## nickel germanide(10-11) surface (space group #194)
ML-r2SCAN results
workfunction: 4.66 eV